| Compound | Symmetry | Method | Result |
|---|---|---|---|
| HfRhCoSi | F-43m | ML-r2SCAN | plasma frequency 1.63 eV |
| In<sub>3</sub>Hf | No. 116 | ML-r2SCAN | plasma frequency 4.49 eV |
| NbIn<sub>2</sub>Mo<sub>2</sub>Pd<sub>3</sub> | No. 2 | ML-r2SCAN | plasma frequency 3.61 eV |
| BaHf<sub>2</sub>VGa<sub>11</sub>Fe<sub>2</sub> | No. 160 | ML-r2SCAN | plasma frequency 2.11 eV |
| Al<sub>21</sub>Ga<sub>2</sub>Si<sub>3</sub>Rh<sub>6</sub> | No. 47 | ML-r2SCAN | plasma frequency 3.54 eV |
| Ba<sub>8</sub>Y<sub>4</sub>MnTe<sub>9</sub> | No. 139 | ML-r2SCAN+rVV10 | plasma frequency 1.73 eV |
| Mg<sub>14</sub>CoIr | No. 160 | ML-r2SCAN | plasma frequency 3.84 eV |
| ZrFe<sub>4</sub>Zn | No. 191 | ML-r2SCAN | plasma frequency 3.79 eV |
| BaCu<sub>3</sub>Si<sub>2</sub> | No. 63 | ML-r2SCAN | plasma frequency 3.31 eV |
| SrCaNi<sub>2</sub>As<sub>2</sub> | No. 164 | ML-r2SCAN | plasma frequency 4.31 eV |
| CaPtSi | No. 14 | ML-r2SCAN | plasma frequency 2.73 eV |
| Pd<sub>7</sub>SnP<sub>2</sub> | No. 71 | ML-r2SCAN | plasma frequency 4.10 eV |
| WCrPt<sub>6</sub> | No. 123 | ML-r2SCAN | plasma frequency 3.39 eV |
| YBe<sub>2</sub> | No. 227 | ML-r2SCAN, from the Fermi surface | mean plasma frequency 4.52 eV |
| Ba<sub>2</sub>LaGa<sub>2</sub> | No. 127 | ML-r2SCAN | plasma frequency 2.18 eV |
| Hf<sub>3</sub>Si<sub>3</sub>Ag<sub>6</sub>P<sub>9</sub>Ir<sub>2</sub>Rh<sub>18</sub> | No. 143 | ML-r2SCAN | plasma frequency 2.36 eV |